All values below are estimates from a machine-learned model of what the named method would give, not calculations or measurements. Some random noise has been added.

Within the surrogate HSE06 approximation, the binding energy (drop in energy from two distant neutral defects to one neutral pair) for Cu at a site normally held by Ge and the S interstitial on neighbouring sites in SiGe, ordered as zinc blende (the real alloy is random) takes the value about 1.56 eV.
What does surrogate HSE06 give for the binding energy (drop in energy from two distant neutral defects to one neutral pair) of an extra O atom between lattice sites directly beside substitutional Ga on the Zr site in monoclinic ZrO2? 0.8 eV.
For a complex of an extra vanadium atom between lattice sites and substitutional S on the O site at nearest-neighbour separation in Si2N2O (Cmc21), surrogate HSE06 gives the binding energy (cost of moving the two defects far apart, all species neutral) as 0.41 eV.
For a layer of Sb(0001) on a substrate of rock salt-type KCl(001) with P at a coverage of 2/3 ML sandwiched between them (remark: not checked against measurements), the work of separation after relaxation at the surrogate r2SCAN level of theory is 0.1 J/m2.
